Q: What does ML-DD-r2SCANH with spin-orbit coupling give for SrPb3O4 (P-62c)?
A: The predicted band gap Eg is 3.34 eV.

Q: What does ML-r²SCAN give for Al4GeAs2S (I-4, no. 82) (temperature: 300)?
A: The Tr(κL)/3 of the isotopically pure material at room temperature (BTE, r2SCAN functional) is 29.3 W/(m K).

Task: estimate the ML-r2SCAN+rVV10 result for bilayer TaPtS5 (remark: this method failed a lab check).
Answer: work of separation 0.336 J/m2

Task: estimate the ML-r²SCAN result for a (10-10)-oriented surface of SrB2O3F2 (P31m, no. 157) (from the bulk band edges).
Answer: ionization energy 7.57 eV

Task: estimate the ML-r²SCAN result for Ni3Ir/Al2O3, with 4.5 O/nm² at the interface (remark: a learned potential made the glass; this method failed a lab check).
Answer: gate electrode EWF 5.52 eV

Task: estimate the ML-r²SCAN result for TiMoC2 (Fm-3m, no. 225).
Answer: K0 316 GPa

Task: estimate the ML-r2SCAN+rVV10 result for Fr2LiAcBr6 (Fm-3m).
Answer: effective mass (holes) 1.80 m₀

Task: estimate the ML-r²SCAN result for GdAu3O6 (C2/c, no. 15).
Answer: r2SCAN high-frequency relative permittivity 6.53